Calculated results with some random noise added

crystal	space group	case	functional	remark	result
beta-Ga2O3	C2/m, No. 12	Ge_{Ga}–Ge_{Ga} center	approximate HSE	-	binding energy of the complex (energy released on pairing) for neutral defects -0.75 eV
ordered zinc-blende InGaAs2	-	Cr interstitial migration, 1+ charge state, unpaired electrons: 5	approximate r²SCAN	-	2D migration barrier in the (0 0 1) plane 0.24 eV
wurtzite AlN	-	S_{N}–Va_{Al} center	approximate HSE	S_N–v_Al can rearrange into a lower defect; v_Al can rearrange into a lower defect	binding energy of the complex (energy released on pairing) for (S_{N}–Va_{Al})′′ formed from S_{N}^• + Va_{Al}′′′ 3.16 eV
Cu2O	Pn-3m	As migration by the interstitial mechanism, cuprite, charge -1	approximate HSE	The lowest form's or the saddle's largest moves, in the smaller cell and then in HSE06, add up to over 0.8 Å, so HSE06's value is less sure	migration barrier for 3D diffusion 0.8 eV
rock-salt MgO	-	Li interstitial migration, 1+ charge state	approximate r²SCAN	-	migration barrier for 3D diffusion 1.74 eV
HfO2	P21/c	C migration by the interstitial mechanism, monoclinic, charge +4	approximate r²SCAN	-	[0 0 1] migration barrier 0.46 eV
diamond-cubic Si	-	Fe interstitial migration, 1+ charge state, unpaired electrons: 3	approximate HSE	The lowest form's or the saddle's largest moves, in the smaller cell and then in HSE06, add up to over 0.8 Å, so HSE06's value is less sure	migration barrier for 3D diffusion 0.25 eV
bulk 2H-WSe2	-	Mg interstitial migration, 2+ charge state	approximate HSE	-	2D migration barrier in the (0 0 1) plane 1.12 eV
C	Fd-3m	As on C's site next to Sn on C's site	approximate HSE	As_C–Sn_C(0) may not be converged	binding energy of the complex (energy released on pairing) for (As_{C}–Sn_{C})^× formed from As_{C}^× + Sn_{C}^× -2.51 eV
zircon (ZrSiO4)	-	Va_{O}–Va_{Zr} center	approximate HSE	v_Zr(-4) may not be converged	binding energy of the complex (energy released on pairing) for (Va_{O}–Va_{Zr})′′ formed from Va_{O}^•• + Va_{Zr}′′′′ 3.25 eV
alpha-quartz GeO2	-	Hf_{Ge}–Hf_{Ge} center	approximate HSE	-	binding energy of the complex (energy released on pairing) for (Hf_{Ge}–Hf_{Ge})^× formed from Hf_{Ge}^× + Hf_{Ge}^× -0.45 eV
anatase TiO2	-	Mg_{Ti}–Nb_{Ti} center	approximate HSE	the host may rearrange around Mg_Ti–Nb_Ti(+1)	binding energy of the complex (energy released on pairing) for (Mg_{Ti}–Nb_{Ti})^• formed from Mg_{Ti}^× + Nb_{Ti}^• -0.33 eV
ZB GaAs	-	In_{Ga}–Va_{Ga} center	approximate HSE	In_Ga–v_Ga can rearrange into a lower defect; v_Ga can rearrange into a lower defect	binding energy of the complex (energy released on pairing) for EF at the VBM 0.03 eV
α-GaN	-	Li_{Ga}–Mg_{Ga} center	approximate HSE	the host may rearrange around Li_Ga–Mg_Ga(+1); the host may rearrange around Li_Ga–Mg_Ga(0)	trap level Et − Ev (+1/0) 0.27 eV
ordered zinc-blende SiGe	-	Ca interstitial migration, 2+ charge state	approximate r²SCAN	-	migration barrier for 3D diffusion 1.58 eV
Hf1 O4 Zr1	Pc, No. 7	point defect F_{O}, an ordered alloy	approximate HSE	-	trap level Et − Ev (0/-1) 5.03 eV